crystal, method, remark, n-SBH [eV]
monolayer MoSSe (S side down) on TaC(100), ML-r2SCAN+rVV10 with HSE06 band edges, this method failed a lab check, 0.18
PtTe contact to 1L-ZrSe3, ML-r2SCAN+rVV10 with HSE06 band edges, this method failed a lab check, 0.42
Pt3Sn(111) contact to 1L-PtS2, ML-r2SCAN+rVV10 with HSE06 band edges, this method failed a lab check, 1.05
TiN(100) contact to 1L-PtSe2, ML-r2SCAN+rVV10 with HSE06 band edges, this method failed a lab check, 0.49
TaSe2 contact to 1L-WSi2N4, ML-r2SCAN+rVV10 with HSE06 band edges, this method failed a lab check, 2.33
monolayer GeSe on Ta(111), ML-r2SCAN+rVV10 with HSE06 band edges, this method failed a lab check, 1.17
TaN(100) contact to 1L-MoSe2, ML-r2SCAN+rVV10 with HSE06 band edges, this method failed a lab check, 0.46
Pd(110) contact to 1L-PbI2, ML-r2SCAN+rVV10 with HSE06 band edges, this method failed a lab check, 0.88